Machine-learning estimates for materials that may not exist (not calculations):

Calculations on Hf$_2$ZnCdAs$_2$N$_2$ (space group #59) with ML-r2SCAN (remark: without LO-TO splitting) yield a top zone-centre optical mode of 650 cm⁻¹. Calculations on the bismuth indium molybdenum oxide BiInMoO$_6$ (space group #163) with ML-r2SCAN (remark: without LO-TO splitting) yield a top zone-centre optical mode of 723 cm⁻¹. With ML-r2SCAN, we obtain for Mg2ZrSe4 (space group Cmmm) (remark: without LO-TO splitting) a top zone-centre optical mode of 282 cm⁻¹. With ML-r2SCANh, we obtain for Bi$_2$GeO$_4$(CN$_2$) (space group #2) (remark: without LO-TO splitting) a top zone-centre optical mode of 2203 cm⁻¹. With ML-r2SCAN+U, we obtain for terbium orthochromite (space group #62) (remark: without LO-TO splitting) a top zone-centre optical mode of 705 cm⁻¹. With ML-r2SCAN, we obtain for the lanthanum bismuth oxide La$_3$BiO$_3$ (space group #12) (remark: without LO-TO splitting) a top zone-centre optical mode of 457 cm⁻¹. Calculations on H$_{11}$Pd$_4$C$_4$N (space group #15) with ML-r2SCANh (remark: without LO-TO splitting) yield a top zone-centre optical mode of 3479 cm⁻¹. Calculations on the dysprosium vanadium oxide Dy$_2$VO$_5$ (space group #14) with ML-r2SCAN+U (remark: without LO-TO splitting) yield a top zone-centre optical mode of 853 cm⁻¹.